Rough figures, taken from calculations and perturbed at random

Formula	Symmetry	System	Method	Remark	Result
θ-Al2O3	-	Mg-on-Al substitution and the Al monovacancy side by side	approximate HSE06	the host may rearrange around Mg_Al–v_Al(+1); Mg_Al–v_Al can rearrange into a lower defect; the host may rearrange around v_Al(+1)	binding energy associated with Mg_Al(0) + v_Al(+1) → Mg_Al–v_Al(+1) 0.04 eV
monoclinic HfO2	P21/c	complex of Sc replacing a Hf atom and an extra, interstitial Li atom	approximate HSE06	-	binding energy of the +1 complex 0.34 eV
4H-SiC	-	S in place of one C atom next to a C_i interstitial	approximate HSE06	S_C–C_i(0) has rearranged away from the named sites	binding energy of the neutral pair 3.9 eV
monoclinic Ga2O3	-	substitutional fluorine on the oxygen sublattice paired with a gallium vacancy	approximate HSE06	-	position of the 0/-1 level above the VBM 1.06 eV
wurtzite AlN	P63mc	complex of a Si_Al substitution and a Ti_Al substitution	approximate HSE06	-	binding energy of the +2 complex -0.64 eV